# Neural-network predictions for materials that may not exist (not calculations)

We ran ML-r²SCAN on CaGa5La3Si15 in Cmmm and found that its formation energy is -0.28 eV/atom. We ran ML-r²SCAN on As4Si9Ta10V in P-3m1 and found that its predicted band gap is 0.00 eV.